Task: estimate the ML-r²SCAN+rVV10 result for one gold and one tin atom with their lattice sites swapped in cubic La₅In₂Sn₅Au₃ in F4̄3m, No. 216 (charge: 0).
Answer: antisite pair formation energy (nearby sites) 1.14 eV

Task: estimate the ML-r²SCAN+rVV10 result for a-SiSrAlON (26.5 at.% Si, 8.8 at.% Sr, 6.7 at.% Al, 30.1 at.% O and 27.8 at.% N) (remark: a learned potential made the glass).
Answer: E 120 GPa

Task: estimate the ML-r²SCAN+U result for the monoclinic NiIn₂GeO₆ (011) surface in P2₁/c, No. 14 (from the bulk band edges).
Answer: VBM depth below vacuum 6.55 eV

Task: estimate the ML-HSE06 result for GeOSe in Pmc21.
Answer: electronic contribution to the dielectric constant 4.37

Task: estimate the ML-r2SCAN result for tetragonal Sc₂MgRuC in P4/mmm, No. 123.
Answer: incompressibility 124 GPa

Task: estimate the ML-PBEsol result for the (0001) surface of Na2Mo3N4 in R-3m.
Answer: surface energy γ 0.72 J/m²

Task: estimate the ML-r2SCAN result for the tetragonal CsAlSn (001) surface in P4/nmm, No. 129.
Answer: vacuum work function 1.43 eV

Q: What does ML-r²SCAN with HSE06 band edges give for Sn-site Sb in orthorhombic dizinc stannate in Imma, No. 74 (in the growth that favours it most) (remark: further charges may be stable)?
A: The energy of defect formation with the Fermi level at the gap centre is -1.07 eV.

Q: What does ML-r2SCAN give for a neutral missing Ge atom in cubic GeAsS in P2₁3, No. 198 (Ge-rich)?
A: The defect formation enthalpy ΔHf is 0.78 eV.

Q: What does ML-r²SCAN with HSE06 band edges give for P-site O in monoclinic Zn₂Sn₂AsP₃ in C2, No. 5 (remark: further charges may be stable)?
A: The E(−/0) - E_VBM is 0.85 eV.

Task: estimate the ML-r²SCAN with HSE06 band edges result for Ni3B on GaN(000-1) (remark: this method failed a lab check).
Answer: barrier height ΦBn 0.70 eV

Task: estimate the ML-r²SCAN with hybrid band edges result for a film of a-Si₀.₆Ti₀.₄O₂ on InGaAs₂ (remark: a learned potential made the glass; this method failed a lab check).
Answer: conduction-band offset (insulator minus the semiconductor) 2.52 eV